thallium(0001) on top of boron phosphide (110) | ML-r2SCAN+rVV10 (remark: this method failed a lab check) | Young–Dupré contact angle 13 degrees
orthorhombic Fe2Ta3O8Se2 (Pnnm) | ML-r2SCAN meta-GGA | estimated direct band gap 0.75 eV
RbTl3Se2S5 (P2221), Sr on Rb's site | ML-r2SCAN+rVV10 with HSE06 band edges (remark: further charges may be stable) | charge-state transition level (1-/0) under the CBM 0.34 eV
monoclinic Y2NiCu (P21/m) | ML-r2SCAN meta-GGA | reflectance at the dip 49.0 %